orthorhombic YZr2Pt9 (Pbcn, no. 60)
functional: ML-r2SCAN meta-GGA
E_f: -1.09 eV/atom

AgMg(110) on Ga2O3(100) (β-gallia structure)
functional: ML-r2SCAN+rVV10 with HSE06 band edges
Schottky barrier to the conduction band: 0.12 eV

tetragonal Mg2Co2Ag3F17 (P4/mnc, no. 128)
functional: ML-r2SCAN+U and HSE06
ε_inf: 2.95

monoclinic RaGdGaO4 (P2_1, no. 4), at 300 kelvin
functional: ML-r2SCAN meta-GGA
lattice thermal conductivity κ_pure of isotopically pure material: 1.72 W/(m·K)

orthorhombic KH4B5C2O8 (Pma2, no. 28)
functional: ML-HSE06 hybrid DFT
ε_inf: 2.36

Sn10H8Br2O2S (P-1)
functional: ML-r2SCAN+rVV10
electron effective mass: 0.67 m_e

orthorhombic Zr3Sc2Ti3N8 (Cmmm, no. 65)
functional: ML-r2SCAN meta-GGA
αV/3 at 300 K: 7.4 ppm/°C

rhombohedral Y4ScAl2 (R-3m, no. 166)
functional: ML-r2SCAN meta-GGA
ωp: 2.22 eV

cubic Ca19In8N7 (Fm-3m, no. 225)
functional: ML-r2SCAN meta-GGA
remark: without LO-TO splitting
highest-frequency Γ mode without LO–TO splitting: 505 cm^-1

MoNi3–c-BN(001) interface
functional: ML-r2SCAN meta-GGA
interfacial energy σ: 4.19 J m-2

amorphous Al71Si18Ta11 oxide
functional: ML-HSE06 hybrid DFT
remark: a learned potential made the glass
predicted electronic band gap taking tail states into account: 5.23 eV

Ba37Cu39Si24 metallic glass
functional: ML-r2SCAN+rVV10
remark: a learned potential made the glass
per-atom formation energy: -0.22 eV/atom

orthorhombic CsYPtAu2(100) surface (Cmcm, no. 63)
functional: ML-r2SCAN meta-GGA
work function: 2.29 eV

a-Y0.57Si0.25Al0.18O1.625
functional: ML-HSE06 hybrid DFT
remark: a learned potential made the glass
predicted electronic band gap taking tail states into account: 5.42 eV

monoclinic CsBa2SnS4Cl(100) surface (P2_1/c, no. 14), from the bulk band edges
functional: ML-r2SCAN+rVV10
valence band maximum below the vacuum level: 5.13 eV

hexagonal Zr3Al3Si2 (P-62m, no. 189)
functional: ML-r2SCAN meta-GGA
electron-phonon resistivity at 300 K: 43.8 micro-ohm cm

NbS2/ML BiOCl junction
functional: ML-r2SCAN+rVV10 with HSE06 band edges
remark: this method failed a lab check
Schottky barrier to the conduction band: 1.57 eV

tetragonal Sr4MgO5 (P4/mmm, no. 123)
functional: ML-PBE0
total (electronic + ionic) dielectric constant: 29.0

cubic AgSi3Te4 (Pm-3m, no. 221), V_Si^{0}, μ_Si at the Si-rich limit
functional: ML-r2SCAN+rVV10
ΔEf: -0.75 eV

tetragonal YAuIn2 (I4/mmm, no. 139)
functional: ML-r2SCAN meta-GGA
predicted bandgap: 0.00 eV

rhombohedral TbFe3(ScO3)4 (R32, no. 155)
functional: ML-r2SCAN+U and HSE06
total (electronic + ionic) dielectric constant: 27.6

triclinic Gd3TaZnMo2O14 (P-1, no. 2)
functional: ML-r2SCAN meta-GGA
total (electronic + ionic) dielectric constant: 20.1

a-Al0.91Ge0.09O1.545
functional: ML-r2SCAN with HSE06's shift
remark: a learned potential made the glass; this method failed a lab check
predicted optical band gap (Tauc): 5.03 eV

a-Ge35In27Se28Te10
functional: ML-r2SCAN with HSE06's shift
remark: a learned potential made the glass; this method failed a lab check
predicted optical band gap (Tauc): 0.36 eV

cubic Ir (Fm-3m, no. 225), dilute Ag impurity
functional: ML-r2SCAN meta-GGA
E_sol relative to the pure solute element: 1.61 eV

Al0.0625Ga0.9375As0.5625Sb0.4375/Al0.125Ga0.875As0.0625Sb0.9375 on InP(110)
functional: ML-HSE06 + spin-orbit coupling
remark: this method failed a lab check
ΔEc (second layer relative to the first layer): 0.29 eV

Na0.5K0.5NbO3/K0.5Ag0.5Ta0.25Nb0.75O3 heterostructure, (001) orientation, at the in-plane lattice constant of CaZrO3
functional: an ML model of a dielectric-dependent hybrid + spin-orbit coupling
remark: this method failed a lab check
ΔEv (first layer relative to the second layer): -0.18 eV

La solute in Ir at 500 K
functional: ML-r2SCAN meta-GGA
segregation free energy at grain boundaries (ΔF_seg): -2.19 eV

cubic Ru2VIn(110) surface (Fm-3m, no. 225)
functional: ML-r2SCAN meta-GGA
work function: 4.54 eV

film of cubic YZn(100) on cubic NbC(100)
functional: ML-r2SCAN+rVV10
remark: this method failed a lab check
ideal work of separation: 2.55 J m-2

film of hexagonal Si3N4(11-20) on cubic ZnGa2O4(110)
functional: ML-r2SCAN+rVV10
remark: this method failed a lab check
ideal work of separation: 2.85 J m-2

tetragonal UPb (I4_1/amd, no. 141)
functional: ML-r2SCAN meta-GGA
shear modulus of elasticity: 26.8 GPa